Estimates, from a fitted model

The ML-estimated band gap of Hf0.25Zr0.75O2 is on the order of 4.8 eV.
Hint: AgHg0.9Pb0.1SBr has an ML-estimated E_g of 2.09 eV.